Learned estimates of DFT results for real and hypothetical materials (not simulated directly)

When BiRuSbO6 (P1) is calculated with ML-r²SCAN, the phonon cutoff frequency is 724 cm⁻¹. When MgSnSi4O10 (P4/ncc) is calculated with ML-r²SCAN, the phonon cutoff frequency is 1247 cm⁻¹. When Sr2In2NpS6 (C2/m) is calculated with ML-r²SCAN+rVV10, the phonon cutoff frequency is 309 cm⁻¹. When UV3AgO11 (P21/m) is calculated with ML-r²SCAN, the phonon cutoff frequency is 1057 cm⁻¹. We ran ML-r²SCAN+U on Ba5Cr3O12Cl (P63) and found that its phonon cutoff frequency is 888 cm⁻¹. When BiAuS2 (P3m1) is calculated with ML-r²SCAN+rVV10, the phonon cutoff frequency is 357 cm⁻¹. We ran ML-r²SCAN on PbAu2S4 (I41/a) and found that its phonon cutoff frequency is 369 cm⁻¹. When Rb2CoSe2 (Ibam) is calculated with ML-r²SCAN, the phonon cutoff frequency is 231 cm⁻¹. When MgInGaF6 (P312) is calculated with ML-r²SCAN+U, the phonon cutoff frequency is 565 cm⁻¹. We ran ML-r²SCAN on Pr3Si2O8Br (C2/c) and found that its phonon cutoff frequency is 1040 cm⁻¹. We ran ML-r²SCAN+rVV10 on Mg2HfTe4 (Cmmm) and found that its phonon cutoff frequency is 256 cm⁻¹. When TlAcF6 (R-3) is calculated with ML-r²SCAN, the phonon cutoff frequency is 498 cm⁻¹. We ran ML-r²SCAN on Sc4Ni2N (Fd-3m) and found that its phonon cutoff frequency is 517 cm⁻¹. When NiMn(TeO3)2 (C2/c) is calculated with ML-r²SCAN+U, the phonon cutoff frequency is 749 cm⁻¹. We ran ML-r²SCAN on Na2[Al(OK)4]Cl (P4/nmm) and found that its phonon cutoff frequency is 771 cm⁻¹. We ran ML-r²SCAN on Sm2SbSi6N11 (R-3c) and found that its phonon cutoff frequency is 1141 cm⁻¹. When Sr3Zr2V2 (Immm) is calculated with ML-r²SCAN, the phonon cutoff frequency is 249 cm⁻¹. We ran ML-r²SCAN on Mg2AgGe2 (P4/mbm) and found that its phonon cutoff frequency is 279 cm⁻¹. We ran ML-r²SCAN+rVV10 on P6H6CuN5 (Pmmn) and found that its phonon cutoff frequency is 3234 cm⁻¹. We ran ML-r²SCAN+rVV10 on KCu2GeS4 (P-1) and found that its phonon cutoff frequency is 405 cm⁻¹. We ran ML-r²SCAN on S(BF4)F (P4/n) and found that its phonon cutoff frequency is 1298 cm⁻¹. We ran ML-r²SCAN on cuprous tetrafluoroborate (P21/c) and found that its phonon cutoff frequency is 1232 cm⁻¹. When BaCaMo2O8 (I-4m2) is calculated with ML-r²SCAN, the phonon cutoff frequency is 955 cm⁻¹. When Na2MgV2O7 (P42/mnm) is calculated with ML-r²SCAN, the phonon cutoff frequency is 1022 cm⁻¹.